# Output of a DFT surrogate for possibly hypothetical materials (not calculations)

ML-r2SCAN and r2SCAN+rVV10 predicts that Cu2MoO6 (Pbcn, No. 60) has an electronic permittivity of 12.8.

ML-HSE gives hafnium germanate (Pbca, No. 61) an electronic permittivity of 3.94.

ML-HSE gives BaGe4SeSr2 (I4/mcm, No. 140) an electronic permittivity of 10.0.

ML-PBE0 predicts that Er4O24RbSb2TlW4 (P2_1, No. 4) has an electronic permittivity of 3.55.